CdGeAsN [I212121]
functional: ML-r²SCAN
ΔE(VB1–VB2): 0.128 eV

Hf2Si3Ag10Se10S5 [Pmn21]
functional: ML-r²SCAN+rVV10
ΔE(VB1–VB2): 0.010 eV

Sr(IO3)2 (strontium iodate) [C2/c]
functional: ML-r²SCAN
ΔE(VB1–VB2): 0.012 eV

K6Ti2O7 [P21/c]
functional: ML-r²SCAN
ΔE(VB1–VB2): 0.000 eV

KHgO2N5 [P21/c]
functional: ML-r²SCAN
ΔE(VB1–VB2): 0.000 eV

magnesium cadmium tin phosphide (MgCdSn2P4) [I-4]
functional: ML-r²SCAN+rVV10
ΔE(VB1–VB2): 0.003 eV

Na3Po2F20 [P1]
functional: ML-r²SCAN
ΔE(VB1–VB2): 0.048 eV

Y2Co2Se5 [Imm2]
functional: ML-r²SCAN+rVV10
ΔE(VB1–VB2): 0.127 eV